Estimated by a model fitted to DFT

ML-predicted HSE06 run on monoclinic HfO2, B on Hf's site next to I on O's site finished: charge-neutral pair binding energy = 6.87 eV
ML-predicted HSE06 run on rhombohedral LaAlO3, interstitial Co directly beside Sb occupying one Al site finished: fixed-charge binding energy for Sb_Al(+2) + Co_i(+1) → Sb_Al–Co_i(+3) = -0.19 eV
ML-HSE06 run on silicon, Ga in place of one Si atom next to a N interstitial finished: binding energy for E_F pinned at the conduction band's bottom = 0 eV
estimated HSE06 run on bulk 2H-MoS2, substitutional beryllium on the molybdenum sublattice next to a molybdenum vacancy finished: binding energy (positive if they attract) (Be_Mo(0) + v_Mo(0) → Be_Mo–v_Mo(0)) = 1.84 eV
estimated HSE06 run on wurtzite AlN, interstitial Li next to interstitial N finished: complex binding energy for total charge +2 = -0.46 eV
ML-predicted HSE06 run on α-Al2O3, P_O-Zn_Al complex finished: Fermi-level-dependent binding energy at mid-gap = 0.02 eV
ML-estimated HSE06 run on bixbyite In2O3, interstitial O atom directly beside the Cu_i defect finished: binding energy (positive if they attract) (between neutral defects) = 1.4 eV
ML-predicted HSE06 run on InGaZnO4 (space group P2/m), scandium in place of one gallium atom next to an oxygen interstitial, an ordered alloy finished: complex binding energy with E_F at the valence band's top = 0.56 eV
ML-predicted HSE06 run on zinc-blende GaP (space group F-43m), interstitial Li atom with the Mn_i defect as its nearest neighbour finished: binding energy for E_F pinned at the valence band's top = -0.56 eV
surrogate HSE06 run on baddeleyite (ZrO2), substitutional In on the Zr sublattice paired with interstitial Fe finished: binding energy at E_F = the conduction band's bottom = 0.16 eV
ML-predicted HSE06 run on 4H-SiC (space group P63mc), Sb on C's site next to interstitial K finished: binding energy (positive if they attract) (Sb_C(+1) + K_i(+1) + 2 e⁻ → Sb_C–K_i(0)) = 0.01 eV
ML-predicted HSE06 run on alpha-quartz SiO2, complex of arsenic substituting for silicon and substitutional calcium on the silicon sublattice finished: binding energy (attraction positive) for As_Si(+1) + Ca_Si(-1) → As_Si–Ca_Si(0) = 1.81 eV
ML-estimated HSE06 run on zinc-blende ZnTe, Y at a Zn site paired with a Ni_i interstitial finished: binding energy in the neutral charge state = 0.2 eV
surrogate HSE06 run on CuAu-I ordered InGaAs2, nearest-neighbour configuration of Zn on the Ga sublattice and the In_i defect, an ordered alloy finished: complex binding energy, Zn_Ga(-1) + In_i(+3) → Zn_Ga–In_i(+2) = 1.32 eV
surrogate HSE06 run on wurtzite GaN, extra, interstitial C atom beside Ge replacing a Ga atom finished: pair binding energy (Ge_Ga(+1) + C_i(0) → Ge_Ga–C_i(+1)) = 0.15 eV
estimated HSE06 run on sinoite (Si2N2O), Sb_Si substitution beside an Al_Si substitution finished: Fermi-level-dependent binding energy at the conduction band's bottom = -0.96 eV
ML-predicted HSE06 run on tetragonal SrTiO3 (space group I4/mcm), hafnium substituting for titanium paired with hafnium at a titanium site finished: binding energy (positive if they attract) (Hf_Ti(0) + Hf_Ti(0) → Hf_Ti–Hf_Ti(0)) = -0.14 eV
surrogate HSE06 run on zinc-blende InP, Ca on In's site next to P on In's site finished: binding energy (positive if they attract) (Ca_In(-1) + P_In(+1) → Ca_In–P_In(0)) = 0.51 eV
ML-predicted HSE06 run on zinc-blende GaAs (space group F-43m), P on As's site next to P on Ga's site finished: binding energy of the +2 complex = -0.02 eV
surrogate HSE06 run on wurtzite ZnO (space group P63mc), interstitial Li next to interstitial Zn finished: energy lowering upon pairing, Li_i(+1) + Zn_i(+2) → Li_i–Zn_i(+3) = -0.82 eV
surrogate HSE06 run on zinc-blende ZnSe (space group F-43m), substitutional Ag on the Zn sublattice paired with Al in place of one Zn atom finished: binding energy (Fermi level at mid-gap) = 0.46 eV
ML-predicted HSE06 run on wurtzite BeO, Sc on the Be sublattice paired with N on the O sublattice at nearest-neighbour distance finished: binding energy of the pair in charge state 0 = 1.36 eV
ML-predicted HSE06 run on zinc-blende AlAs, B on Al's site next to Fe on Al's site finished: equilibrium binding energy at the conduction band's bottom = 0.07 eV
estimated HSE06 run on h-BN (space group P63/mmc), substitutional Ge on the B sublattice next to interstitial H finished: pair binding energy (Ge_B(-1) + H_i(-1) → Ge_B–H_i(-2)) = -0.45 eV